Surrogate-model predictions

* hexagonal Zr(0001)/monoclinic Ag2SiS3(001) interface: surrogate r²SCAN+rVV10 (remark: this method failed a lab check: work of separation) W_sep 2.16 J/m²
* Pm-3m SrTl(111) on P41212 SiO2(101): surrogate r²SCAN+rVV10 (remark: this method failed a lab check: work of separation) W_sep 2.41 J/m²
* Immm Nb3B4(101) on I4/mcm TlInSe2(100): surrogate r²SCAN+rVV10 (remark: this method failed a lab check: work of separation) W_sep 1.85 J/m²
* P213 PdGa(110) on I41/amd Sn(110): surrogate r²SCAN+rVV10 W_sep 2.09 J/m²
* fcc Pt(111)/tetragonal Ca4Sb2O(001) interface: surrogate r²SCAN+rVV10 (remark: this method failed a lab check: work of separation) W_sep 2.05 J/m²
* cubic LuRh2(100)/orthorhombic YSi(001) interface: surrogate r²SCAN+rVV10 W_sep 3.21 J/m²
* P-3m1 La2O3(0001) on Fm-3m K2Te(111): surrogate r²SCAN+rVV10 W_sep 0.29 J/m²
* trigonal PtSe2(0001)/orthorhombic InGaN2(110) [wurtzite (10-10)] interface: surrogate r²SCAN+rVV10 (remark: this method failed a lab check: work of separation) W_sep 0.59 J/m²
* fcc Rh(111)/monoclinic Ir4Si5(100) interface: surrogate r²SCAN+rVV10 W_sep 3.79 J/m²
* hexagonal Y5Ge3(0001)/trigonal SrMg2Sb2(0001) interface: surrogate r²SCAN+rVV10 (remark: this method failed a lab check: work of separation) W_sep 2.05 J/m²
* Pnma NdBO3(100) on P3121 AlPO4(0001): surrogate r²SCAN+rVV10 W_sep 2.15 J/m²
* P63/mmc Ru(0001) on P63/mmc Mo2GaC(0001): surrogate r²SCAN+rVV10 W_sep 5.75 J/m²
* cubic TiC(100)/hexagonal MoTe2(0001) interface: surrogate r²SCAN+rVV10 (remark: this method failed a lab check: work of separation) W_sep 0.55 J/m²
* half-Heusler YNiSb(110)/TiO2(110) (P4_2/mnm) interface: surrogate r²SCAN+rVV10 W_sep 1.61 J/m²
* orthorhombic PtGe(001)/tetragonal Zr3Te(100) interface: surrogate r²SCAN+rVV10 W_sep 3.03 J/m²
* P63/mmc Sr(0001) on P63/mmc GaS(0001): surrogate r²SCAN+rVV10 (remark: this method failed a lab check: work of separation) W_sep 0.91 J/m²
* fluorite-type PrH2(110)/orthorhombic VB(111) interface: surrogate r²SCAN+rVV10 W_sep 2.13 J/m²
* tetragonal CoPt(001)/monoclinic BiVO4(010) interface: surrogate r²SCAN+rVV10 (remark: this method failed a lab check: work of separation) W_sep 1.67 J/m²
* fcc Pd(110)/α-V3S(110) interface: surrogate r²SCAN+rVV10 W_sep 3.64 J/m²